Formula, Symmetry, Theory, Predicted band-gap energy [eV]
K4ZnO3, Cc, ML-r2SCAN, 2.00